Surrogate-model predictions

crystal  method  remark  result
film of tetragonal Cr₅B₃(112) on orthorhombic ThS₂(001)  estimated r2SCAN+rVV10  this method failed a lab check: work of separation  ideal work of separation (W_sep) 2.62 J m-2
film of MAX-phase Ti₂AlN(0001) on zinc-blende AlSb(110)  estimated r2SCAN+rVV10  this method failed a lab check: work of separation  ideal work of separation (W_sep) 2.69 J m-2
R-3m KLaS2(10-14) on F-43m GaSb(110)  estimated r2SCAN+rVV10  -  ideal work of separation (W_sep) 0.47 J m-2
film of orthorhombic Y₃Ge₅(011) on orthorhombic AlInN₂(100) [wurtzite (11-20)]  estimated r2SCAN+rVV10  this method failed a lab check: work of separation  ideal work of separation (W_sep) 2.25 J m-2
film of α-CdP₂(110) on monoclinic HfSe₃(101̄)  estimated r2SCAN+rVV10  -  ideal work of separation (W_sep) 0.54 J m-2
film of orthorhombic In₄Te₃(010) on orthorhombic P(010)  estimated r2SCAN+rVV10  -  ideal work of separation (W_sep) 0.21 J m-2
film of tetragonal Sm₂O₂Te(102) on rhombohedral BiI₃(011̄2)  estimated r2SCAN+rVV10  -  ideal work of separation (W_sep) 0.48 J m-2
Pm-3m LuMg(111) on P63/mmc Ti2AlN(0001)  estimated r2SCAN+rVV10  -  ideal work of separation (W_sep) 2.84 J m-2
film of oP₁₀-CrB₄(100) on hcp Er(101̄0)  estimated r2SCAN+rVV10  -  ideal work of separation (W_sep) 4.78 J m-2
Fm-3m TaC(100) on I4/mmm Rb2CaH4(001)  estimated r2SCAN+rVV10  this method failed a lab check: work of separation  ideal work of separation (W_sep) 0.52 J m-2
film of hexagonal FeSn(101̄0) on orthorhombic PdSi(011)  estimated r2SCAN+rVV10  -  ideal work of separation (W_sep) 2.14 J m-2
film of orthorhombic PtSi(100) on fcc Co(100)  estimated r2SCAN+rVV10  -  ideal work of separation (W_sep) 3.55 J m-2
film of NaTl-type LiGa(111) on C49 ZrSi₂(021)  estimated r2SCAN+rVV10  -  ideal work of separation (W_sep) 1.19 J m-2
film of cubic ScB₁₂(111) on rhombohedral Fe₂O₃(0001)  estimated r2SCAN+rVV10  this method failed a lab check: work of separation  ideal work of separation (W_sep) 2.38 J m-2
Fddd TiSi2(010) on Fm-3m Li2O(111)  estimated r2SCAN+rVV10  this method failed a lab check: work of separation  ideal work of separation (W_sep) 0.45 J m-2
P6/mmm ZrB2(0001) on P21/c MoO2(100)  estimated r2SCAN+rVV10  -  ideal work of separation (W_sep) 3.45 J m-2
P2/c GdTaO4(010) on R-3m SmSI(0001)  estimated r2SCAN+rVV10  -  ideal work of separation (W_sep) 0.26 J m-2
film of orthorhombic SrGa₂Te₄(110) on 4H-CdBr₂(0001)  estimated r2SCAN+rVV10  -  ideal work of separation (W_sep) 0.18 J m-2
film of cubic CoSi(100) on δ-ZnCl₂(010)  estimated r2SCAN+rVV10  this method failed a lab check: work of separation  ideal work of separation (W_sep) 0.99 J m-2
Fe(110)/δ-MoN-structured MoN(101̄0)  estimated r2SCAN+rVV10  this method has passed no lab check, and failed one on pairs that react  separation work 3.49 J m-2
Pm-3m HfRu(110) on Pnma SnSe(100)  estimated r2SCAN+rVV10  this method failed a lab check: work of separation  ideal work of separation (W_sep) 1.95 J m-2
film of tetragonal LaCuOSe(100) on cubic MgRh₂O₄(110)  estimated r2SCAN+rVV10  -  ideal work of separation (W_sep) 2.27 J m-2
film of orthorhombic CaAg(001) on orthorhombic YSi(001)  estimated r2SCAN+rVV10  -  ideal work of separation (W_sep) 1.41 J m-2
film of fcc Ag(111) on tetragonal CuAl₂(211)  estimated r2SCAN+rVV10  -  ideal work of separation (W_sep) 2.11 J m-2
film of zircon-type NbBO₄(110) on tetragonal MgF₂(101)  estimated r2SCAN+rVV10  -  ideal work of separation (W_sep) 1.31 J m-2
TiAl(101)/calcium hexaboride-structured YB₆(111)  estimated r2SCAN+rVV10  this method has passed no lab check, and failed one on pairs that react  separation work 3.08 J m-2
film of rhombohedral LiCoO₂(101̄4) on rhombohedral RbLuS₂(0001)  estimated r2SCAN+rVV10  -  ideal work of separation (W_sep) 0.31 J m-2
film of cubic BaSnO₃(110) on tetragonal AuI(001)  estimated r2SCAN+rVV10  -  ideal work of separation (W_sep) 0.36 J m-2
Rh(001) on B-ended TaB2(0001) (aluminium diboride structure)  estimated r2SCAN+rVV10  this method has passed no lab check, and failed one on pairs that react  separation work 4.89 J m-2
film of fcc Pt(111) on rhombohedral InF₃(0001)  estimated r2SCAN+rVV10  this method failed a lab check: work of separation  ideal work of separation (W_sep) 0.67 J m-2
film of orthorhombic AlTaO₄(010) on trigonal Li₂ZrF₆(101̄0)  estimated r2SCAN+rVV10  -  ideal work of separation (W_sep) 1.38 J m-2
film of cubic Ir(110) on hexagonal PtSn(101̄0)  estimated r2SCAN+rVV10  -  ideal work of separation (W_sep) 3.21 J m-2